Properties predicted by machine learning for materials that may not exist (not calculations)

We ran ML-r2SCAN on YGaWO6 (P-31c) and found that its effective hole mass for density of states calculations is 11.0 m0.